ML estimates (not simulated directly).

ML-PBEsol + SOC run on Zr2GeC [#194] finished: resistivity ρ at 300 K = 22 μΩ cm
ML-DFT-r2SCAN run on Pt5Ba2Si4 [#167] finished: resistivity ρ at 300 K = 75 μΩ cm
ML-DFT-r2SCAN run on PtNbAs [#129] finished: resistivity ρ at 300 K = 38 μΩ cm
ML-DFT-PBEsol run on ordered Nb0.5Ta0.5C [#166] finished: resistivity ρ at 300 K = 17 μΩ cm